To the reader: each result here is what a machine-learned model estimates the named functional would give, not a calculation or measurement. Some random noise has been added.

What does ML-predicted HSE06 give for the complex binding energy (sum of the two neutral formation energies minus that of the neutral pair) of the Pt-on-Si substitution with the Pd interstitial as its nearest neighbour in Si? 1.6 eV.
Note on a complex of a single Ti atom replacing Si and an interstitial Sc atom at nearest-neighbour separation in Si: pairing energy (isolated neutral defects minus neutral pair, positive if bound) with ML-predicted HSE06 is about 1.3 eV.
Here the defect-pair binding energy (all species neutral, positive for attraction) for a single Zn interstitial adjacent to Co at a site normally held by Si in SiGe, ordered as zinc blende (the real alloy is random) is given by ML-predicted HSE06 as about 2.9 eV.
At the ML-predicted HSE06 level, the complex binding energy (sum of the two neutral formation energies minus that of the neutral pair) for one Sc atom in place of a host Ge atom and an extra Li atom between lattice sites side by side in SiGe, ordered as zinc blende (the real alloy is random) is 1.7 eV.
The predicted neutral-interstitial binding energy for W at an interstitial site added to a dopant-vacancy complex of composition NV in Ge, using ML-predicted HSE06, is 4.3 eV.
For the 1NN complex of a substitutional As atom with an extra Hf atom between lattice sites in Si (remark: all defects neutral), the defect-defect binding energy expected from ML-predicted HSE06 is about 0.60 eV.
Density functional theory with ML-predicted HSE06 puts the complex binding energy (sum of the two neutral formation energies minus that of the neutral pair) for a single As atom replacing Si next to substitutional Zr in Si (Fd-3m) at about 1.0 eV.
In the case of one Mn atom in an interstitial position next to Y occupying one Si site in silicon, the defect binding energy (pair and separate parts all uncharged, positive means bound) from ML-predicted HSE06 is about 2.2 eV.
With the ML-predicted HSE06 functional, the pairwise binding energy for Sb on the Ge sublattice adjacent to the Ru_i defect in Ge (remark: all defects neutral) works out to about 0.33 eV.
Modelling the Ru interstitial in the first coordination shell of a substitutional B atom in germanium with ML-predicted HSE06, one finds that the neutral-pair binding energy is 1.39 eV.
In the ML-predicted HSE06 description of a vacancy left by a missing Si atom and Re occupying one Ge site in adjacent positions in the SiGe lattice, the pair binding strength (energy by which the neutral pair lies below its separate neutral constituents) is 1.6 eV.
The ML-predicted HSE06 prediction for the pairwise binding energy of the first-neighbour pair formed by substitutional Pt on the Ge site and the Cr interstitial in SiGe (remark: all defects neutral) is 1.9 eV.
